About these data: all values are estimated by a machine-learned model of the named method and are neither calculated nor measured. Some random noise has been added.

ML-estimated r2SCAN | interstitial Pt at the Si(110) face beneath a layer of Na (remark: an idealized interface) | segregation energy (dopant energy at the best interface site minus that inside the semiconductor) | about -2.2 eV
Within the ML-estimated HSE06 approximation, the interstitial detachment energy (cost of moving the added interstitial far from the cluster, all species neutral) for one Mn atom in an interstitial position trapped by a vacancy with two As on neighbouring lattice sites in Si (Fd-3m) takes the value 2.5 eV.
With the ML-estimated HSE06 functional, the neutral-pair binding energy (positive when the pair is more stable than its separate neutral parts) for θ-Al2O3 containing substitutional Sn on the Al site and one Te atom in place of a host O atom as nearest neighbours works out to -0.4 eV.
Our ML-estimated HSE06 estimate of the neutral binding energy (referenced to the two isolated neutral defects, positive if pairing is favoured) for an interstitial Ni atom with Ca on the In sublattice as its nearest neighbour in In2O3 is 3.1 eV.
Estimated interfacial work of separation for the interface between Cu(001) and aluminium diboride-type MgB2(10-11) containing a sheet density of 6.2e14 F atoms per cm² (remark: this method has passed no lab check, and failed one on pairs that react) (ML-estimated r2SCAN+rVV10): 0.7 J/m².
The ML-estimated r2SCAN value of the relaxed work of separation (impurity left on the energetically preferred surface) for WSi2(001) (molybdenum disilicide structure) covered first with Zr at an areal density of 13.0 nm^-2 and then with Ga(010) (remark: not checked against measurements) is 3.2 J/m².
In the ML-estimated r2SCAN description of the Cr_i defect where Ni3Ge (Cu3Au type) meets Ge(110) (remark: an idealized interface), the segregation energy (negative when the best interface site is more stable than a site inside the semiconductor) is -3.1 eV.
Q: What is the ML-estimated r2SCAN segregation energy per dopant atom for interstitial Mn in the interfacial region of Y3Si5/SiGe(110) (remark: an idealized interface)? A: about -2.0 eV.
Using ML-estimated r2SCAN+rVV10, we find that the relaxed work of separation (impurity left on the energetically preferred surface) for Pd(111) on HfO2(210) (polar orthorhombic hafnia structure) with H at a dose of 1.1e15 cm^-2 where the two meet (remark: this method failed a lab check: a work of adhesion's change between two substrates) is 0.7 J/m2.
Estimated pairing energy (isolated neutral defects minus neutral pair, positive if bound) for SiGe, ordered as zinc blende (the real alloy is random) with a single Sc atom replacing Si sitting right next to Ru on the Si sublattice (ML-estimated HSE06): 0.8 eV.
The value we adopt for the ML-estimated HSE06 binding energy (drop in energy from two distant neutral defects to one neutral pair) of the Pd_i defect directly beside an extra Zn atom between lattice sites in quartz-type GeO2 is about 2.1 eV.
Using ML-estimated HSE06, we find that the neutral-pair binding energy for a pair of adjacent defects in HfSiO4 (I41/amd) comprising Cl substituting for O and Au occupying one Si site is 6.2 eV.
